Estimated by a model fitted to DFT

crystal	theory	remark	result
cubic HfRu (111)/cubic yttrium dodecaboride (111)	estimated r²SCAN+rVV10	-	separation work 5.24 J m⁻²
CuZn (110)/WC-ended ζ-Fe2N-type ditungsten carbide (110)	estimated r²SCAN+rVV10	this method has passed no lab check, and failed one on pairs that react	ideal work of separation (W<sub>sep</sub>) 3.2 J m⁻²